Calculated results with some random noise added

| Compound | System | Functional | Remark | ε(2-/4-) − E_v [eV] |
|---|---|---|---|---|
| baddeleyite-type hafnium(IV) oxide | Si substituting for Hf adjacent to Sr substituting for Hf | approximate hybrid DFT (HSE06) | some electrons of Si_Hf–Sr_Hf(-4) may be the host's own | 5.61 |